Read every value below as a machine-learned estimate of what the stated method would give, not as a calculation or measurement. Some random noise has been added.

ML-predicted HSE E_b for neutral defects (isolated defects minus complex) for the C-Y pair (C_Si–Y_Si) in zinc-blende Si0.5Ge0.5 (compositionally ordered alloy): 0.4 eV.
ML-predicted HSE predicts the binding energy (positive if they attract) (between neutral defects) for W_i-Fe_Ge in α-germanium to be 2.5 eV.
We report the ML-predicted HSE incremental binding energy (separate cluster and interstitial minus the combined complex, all neutral) for the defect in silicon (Si) made by adding a single O interstitial to a vacancy with four Sn on neighbouring lattice sites as about 0.28 eV.
ML-predicted HSE puts the binding energy (positive if they attract) (between neutral defects) for a pair made of P replacing Si and vanadium at an interstitial site in zinc-blende GeSi (F-43m, No. 216, compositionally ordered alloy) at about 0.9 eV.
Checked the ML-predicted HSE trap binding energy (last interstitial only, all species neutral, positive if trapped) for Cr at an interstitial site attached to a dopant-vacancy complex of composition SbV in Si and got 2.6 eV.
In the case of an interstitial Ag atom trapped by a vacancy with four Zn on neighbouring lattice sites in diamond cubic Si (Fd-3m), the interstitial trapping energy (energy before capture minus energy after, neutral charge states throughout) from ML-predicted HSE is 2.90 eV.
For Na on Si's site next to Y on Si's site in diamond cubic Si (Fd-3m), ML-predicted HSE gives the binding energy (positive if they attract) (between neutral defects) as about 3.0 eV.
With exchange and correlation described by ML-predicted HSE, the binding energy (positive if they attract) (between neutral defects) for a selenium substitutional neighboring a gallium substitutional in Ge is 1.4 eV.
The ML-predicted HSE prediction for the interstitial-to-cluster binding energy of Al at an interstitial site attached to a vacancy with four S on neighbouring lattice sites in α-germanium (remark: all defects neutral) is 2.76 eV.
In ML-predicted HSE, the complex binding energy for neutral pair from neutral constituents (> 0 is attractive) associated with a Cu–Cu defect pair (Cu_Si–Cuᵢ) in diamond cubic silicon is 1.78 eV.
